Surrogate-model predictions

According to surrogate HSE06, interstitial Ga next to interstitial H in wurtzite GaN has a binding energy of the complex formed via Ga_i(+3) + H_i(+1) → Ga_i–H_i(+4) of -0.98 eV.